Formula, Symmetry, Method, Result
Y2PtGe, Amm2, "ML-r²SCAN, quasi-harmonic to first order", average linear CTE at 300 K (r2SCAN) 11 ×10⁻⁶ K⁻¹
orthorhombic La3Ni4Ge4, "Immm, no. 71", ML-r2SCAN, mean linear CTE at 300 K 13 ×10⁻⁶ K⁻¹
cubic Ta3W13, "Pm-3m, no. 221", ML-r²SCAN+rVV10, mean linear CTE at 300 K 5 ×10⁻⁶ K⁻¹
monoclinic Fe2Co2GeSbPd18, "Cm, no. 8", ML-r2SCAN, mean linear CTE at 300 K 13 ×10⁻⁶ K⁻¹